Formula	Space group	System	Theory	Remark	Result
Sb30Se26S44 glass	-	-	an ML model of a learned potential	-	ρ 4.27 g/cm3
hexagonal barium tetragermanate (11-20) surface	#188	from the bulk band edges	ML-r2SCAN	-	E_vac − E_VBM 8.39 eV
CeCoGe2	Cmcm	-	ML-r2SCAN	-	plasma energy 2.57 eV
58Al2O3·33Nb2O5·9La2O3 glass	-	-	ML-r2SCAN	a learned potential made the glass	static dielectric constant 14.6
cubic OSc2Sr6	#225	O_i migration, path: the easiest	ML-r2SCAN on a learned potential's paths	-	activation energy for migration 1.13 eV
trigonal O6RhSmTe	#163	-	ML-r2SCAN	-	electron effective mass m* 3.2 m0
trigonal F6K4Mg2O6OsTa	#156	-	ML-r2SCAN	-	average lattice thermal conductivity κL at 300 K without isotope scattering (Boltzmann transport equation, r2SCAN) 2.59 W/m-K
Ga0.6875In0.3125Sb/In0.375Al0.625As0.25Sb0.75 heterojunction on GaSb(001)	-	-	ML-HSE06 + SOC	this method failed a lab check	conduction band discontinuity ΔEc (positive if higher in the second layer) 0.40 eV
orthorhombic AsBiCa2O6	#36	-	ML-r2SCAN	-	electron effective mass m* 1.16 m0
monoclinic AgAlSTe (010) surface	#9	-	ML-r2SCAN	-	E_vac − E_VBM 5.80 eV
hexagonal Ge7Ni12Y2	#174	-	ML-r2SCAN	-	predicted electronic band gap 0.00 eV
TiC/GaN(10-10) interface	-	-	ML-r2SCAN	-	interfacial energy per unit area (γ_int) 0.69 J/m²